Surrogate-model predictions

Compound  Space group  System  Functional  Remark  Result
tetragonal strontium titanium trioxide  #140  Re atom occupying a Sr lattice site next to the Li interstitial  surrogate hybrid DFT (HSE06)  shallow levels aren't counted  (+1/+2) CTL above the VBM 2.97 eV
ordered Hf0.5Zr0.5O2  #7  diffusion of interstitial Al, ordered ferroelectric, 1+ charge state  ML-estimated hybrid DFT (HSE06)  -  migration barrier 1.93 eV
c-elemental silicon  -  Co interstitial next to the Cu interstitial  ML-estimated hybrid DFT (HSE06)  shallow levels aren't counted  (+1/+2) CTL above the VBM 0.55 eV
diamond-cubic germanium  -  Ga substitutional next to the vanadium interstitial  ML-hybrid DFT (HSE06)  shallow levels aren't counted  (0/+1) CTL above the VBM 0.56 eV
zinc-blende SiGe  F-43m  Cu on Si's site next to Pt on Si's site, an ordered alloy  ML-hybrid DFT (HSE06)  -  pair binding energy (energy released on pairing) for E_F at the VBM 0.53 eV
indium gallium zinc oxide  #10  Lu atom occupying a Zn lattice site next to a Te atom occupying an O lattice site, an ordered alloy  ML-predicted hybrid DFT (HSE06)  shallow levels aren't counted  (+3/+5) CTL above the VBM 0.1 eV
MgO  Fm-3m  Ba on Mg's site next to a vacancy of Mg  surrogate hybrid DFT (HSE06)  -  pair binding energy (energy released on pairing) for neutral defects 1.97 eV
monoclinic hafnium(IV) oxide  -  Zr atom occupying a Hf lattice site next to the Fe interstitial  ML-predicted hybrid DFT (HSE06)  shallow levels aren't counted  (+1/+2) CTL above the VBM 2.35 eV
ordered In0.5Ga0.5As  #115  diffusion of interstitial Ru, ordered zinc-blende, 3+ charge state  ML-DFT (r2SCAN)  -  migration barrier 1.07 eV
cubic zinc telluride  -  As atom occupying a Te lattice site next to an O atom occupying a Te lattice site  ML-predicted hybrid DFT (HSE06)  -  pair binding energy (energy released on pairing) for (As_Te–O_Te)[-1] formed from As_Te[-1] + O_Te[0] 0.14 eV
rhombohedral LaAlO3  R-3c  Mg on La's site next to Si on La's site  ML-estimated hybrid DFT (HSE06)  -  pair binding energy (energy released on pairing) for (Mg_La–Si_La)[0] formed from Mg_La[-1] + Si_La[+1] 0.51 eV
bixbyite diindium trioxide  -  P atom occupying an In lattice site next to a W atom occupying an In lattice site  ML-hybrid DFT (HSE06)  -  pair binding energy (energy released on pairing) for (P_In–W_In)[+5] formed from P_In[+2] + W_In[+3] -1 eV
cubic gallium monoarsenide  -  Mo atom occupying a Ga lattice site next to a S atom occupying an As lattice site  surrogate hybrid DFT (HSE06)  shallow levels aren't counted  (0/+1) CTL above the VBM 0.72 eV
SiO2  P3221  As migration by the interstitial mechanism, α-quartz, charge +3  ML-estimated DFT (r2SCAN)  -  migration barrier 0.75 eV
cubic boron nitride  -  S atom occupying a N lattice site next to the Be interstitial  ML-hybrid DFT (HSE06)  shallow levels aren't counted  (-1/+1) CTL above the VBM 5.72 eV
Si2N2O  Cmc21  S on O's site next to interstitial Na  ML-predicted hybrid DFT (HSE06)  -  pair binding energy (energy released on pairing) for E_F at the VBM -0.59 eV